# Machine-learning estimates for possibly hypothetical materials (not calculations)

| Compound | Space group | Functional | ε<sub>inf</sub> |
|---|---|---|---|
| magnesium platinum oxide (MgPtO<sub>3</sub>) | R3c, #161 | ML-HSE06, on the structure from r²SCAN | 6.68 |